Surrogate-model predictions

crystal  theory  remark  result
orthorhombic Nb₃B₄ (001) grown on orthorhombic ScAlN₂ (110) [wurtzite (10-10)]  surrogate r2SCAN+rVV10  this method failed a lab check: work of separation  work per unit area to separate the interface into two free surfaces 2.56 J m⁻²
pyrochlore Bi₂Ru₂O₇ (111) grown on CaF2-type NiSi₂ (111)  surrogate r2SCAN+rVV10  -  work per unit area to separate the interface into two free surfaces 3.17 J m⁻²
tetragonal Pd₄S (100) grown on cubic Rb₂Se (110)  surrogate r2SCAN+rVV10  this method failed a lab check: work of separation  work per unit area to separate the interface into two free surfaces 1.07 J m⁻²
L12 TmIn₃ (111) grown on trigonal La₂O₂S (0001)  surrogate r2SCAN+rVV10  this method failed a lab check: work of separation  work per unit area to separate the interface into two free surfaces 0.9 J m⁻²
tetragonal XeIF₇ (001) grown on orthorhombic Bi₂TeO₆ (010)  surrogate r2SCAN+rVV10  -  work per unit area to separate the interface into two free surfaces 0.37 J m⁻²
rhombohedral PdCoO₂ (0001) grown on chalcopyrite-type ZnSnSb₂ (110)  surrogate r2SCAN+rVV10  this method failed a lab check: work of separation  work per unit area to separate the interface into two free surfaces 3.01 J m⁻²
cubic ZrIr₃ (111) grown on rhombohedral MgPdF₆ (011̄2)  surrogate r2SCAN+rVV10  this method failed a lab check: work of separation  work per unit area to separate the interface into two free surfaces 3.02 J m⁻²
fcc Cu (110) grown on cubic CsPbF₃ (100)  surrogate r2SCAN+rVV10  this method failed a lab check: work of separation  work per unit area to separate the interface into two free surfaces 0.75 J m⁻²
Pm-3m TbHg(111) on Fm-3m Ag(111)  surrogate r2SCAN+rVV10  -  work per unit area to separate the interface into two free surfaces 1.95 J m⁻²
tetragonal Nb₅Se₄ (110) grown on tetragonal TaRu (110)  surrogate r2SCAN+rVV10  -  work per unit area to separate the interface into two free surfaces 2.41 J m⁻²
tetragonal MgF₂ (100) grown on orthorhombic PbCl₂ (101)  surrogate r2SCAN+rVV10  -  work per unit area to separate the interface into two free surfaces 0.41 J m⁻²
P63/mmc Lu(10-10) on I4/mcm Hf2Si(001)  surrogate r2SCAN+rVV10  -  work per unit area to separate the interface into two free surfaces 3.34 J m⁻²
tetragonal SrMoO₄ (112) grown on cubic MgS (100)  surrogate r2SCAN+rVV10  -  work per unit area to separate the interface into two free surfaces 0.67 J m⁻²
Au(001) on Ta2O5(111) (B-type pentoxide structure)  surrogate r2SCAN+rVV10  this method failed a lab check: a work of adhesion's change between two substrates  reversible work per unit area to separate the interface into two free surfaces 0.57 J m⁻²
cubic NbC (100) grown on tetragonal ZnF₂ (100)  surrogate r2SCAN+rVV10  this method failed a lab check: work of separation  work per unit area to separate the interface into two free surfaces 1.26 J m⁻²
B1 CdO (100) grown on hexagonal CdS (112̄0)  surrogate r2SCAN+rVV10  -  work per unit area to separate the interface into two free surfaces 0.54 J m⁻²
CuZn(110) on YF3(010) (β-YF3 structure)  surrogate r2SCAN+rVV10  this method failed a lab check: a work of adhesion's change between two substrates  reversible work per unit area to separate the interface into two free surfaces 0.32 J m⁻²
Sc(0001) on CaO(001) (rock salt structure)  surrogate r2SCAN+rVV10  this method failed a lab check: a work of adhesion's change between two substrates  reversible work per unit area to separate the interface into two free surfaces 1.07 J m⁻²
hexagonal LaZn₅ (101̄0) grown on cubic Cu₃NbSe₄ (110)  surrogate r2SCAN+rVV10  this method failed a lab check: work of separation  work per unit area to separate the interface into two free surfaces 1.66 J m⁻²
D019 Ti₃Al (0001) grown on hexagonal Si₃N₄ (101̄0)  surrogate r2SCAN+rVV10  this method failed a lab check: work of separation  work per unit area to separate the interface into two free surfaces 3.62 J m⁻²
tetragonal Ni₂B (110) grown on cubic GaAs (111)B  surrogate r2SCAN+rVV10  this method failed a lab check: work of separation  work per unit area to separate the interface into two free surfaces 3.13 J m⁻²
Ta (110)/SrO-terminated cubic perovskite-structured SrTiO₃ (001) interface  surrogate r2SCAN+rVV10  this method failed a lab check: a work of adhesion's change between two substrates  reversible work per unit area to separate the interface into two free surfaces 1.63 J m⁻²
tetragonal TaAs (103) grown on TiSi₂ (021) (Cmcm)  surrogate r2SCAN+rVV10  -  work per unit area to separate the interface into two free surfaces 2.79 J m⁻²
orthorhombic CaAg (001) grown on orthorhombic RuB₂ (110)  surrogate r2SCAN+rVV10  -  work per unit area to separate the interface into two free surfaces 2.47 J m⁻²
cubic ZrRu (100) grown on orthorhombic WTe₂ (001)  surrogate r2SCAN+rVV10  -  work per unit area to separate the interface into two free surfaces 1.84 J m⁻²
Fm-3m TiC(100) on Fd-3m YPt2(100)  surrogate r2SCAN+rVV10  -  work per unit area to separate the interface into two free surfaces 2.34 J m⁻²
Fd-3m ScNi2(100) on Pnma P2O5(100)  surrogate r2SCAN+rVV10  this method failed a lab check: work of separation  work per unit area to separate the interface into two free surfaces 0.93 J m⁻²
rhombohedral Sb (0001) grown on C49 ZrSi₂ (021)  surrogate r2SCAN+rVV10  -  work per unit area to separate the interface into two free surfaces 0.8 J m⁻²
orthorhombic Pd₃B (110) grown on tetragonal SnO₂ (100)  surrogate r2SCAN+rVV10  this method failed a lab check: work of separation  work per unit area to separate the interface into two free surfaces 1.83 J m⁻²
cubic C (110) grown on orthorhombic LaLuO₃ (001)  surrogate r2SCAN+rVV10  -  work per unit area to separate the interface into two free surfaces 2.53 J m⁻²
cubic V₃Si (100) grown on trigonal Li₂ZrF₆ (101̄0)  surrogate r2SCAN+rVV10  this method failed a lab check: work of separation  work per unit area to separate the interface into two free surfaces 0.77 J m⁻²
Ru (0001)/Mg-terminated aluminium diboride-structured MgB₂ (0001) interface  surrogate r2SCAN+rVV10  this method has passed no lab check, and failed one on pairs that react  reversible work per unit area to separate the interface into two free surfaces 3.56 J m⁻²